A fitted model's guesses for materials that may not exist.

Sc2Se5Sr2 (space group P-3m1, #164)
functional: ML-DFT (r2SCAN)
predicted band gap: 1.5 eV